Estimates, from a fitted model

For each compound: ML-estimated band gap [eV]; ML-estimated incompressibility [gigapascals]; ML-estimated highest phonon frequency [meV]
As0.2N0.8 3.92 16.4 231
Co0.9Zn0.1PdF6 (cobalt zinc palladium fluoride) 1.98 30.5 69.8
K3Sc3SnSe2S6 2.04 37.0 48.7
Na(SbTe2)2 0.46 26.7 21.4
CrCs0.2Ag0.8Se2 (chromium cesium silver selenide) [R3m] 0.65 58 33.5
KAl0.3Te1.7O6 2.10 96 107
aluminum monotelluride (AlTe) 2.08 27.9 50.6
NaAlS0.54Se1.46 3.50 30.3 56.7